V$_6$Rh$_9$Pb$_{12}$Cl$_3$O$_{34}$ [P4/mbm] | ML-r2SCAN+U | maximum atomic magnetic moment μ$_{max}$: 0.9 μB
Th$_2$Mn$_4$VCuTe$_4$O$_8$ [P3m1] | ML-r²SCAN | P(E$_F$): 59 %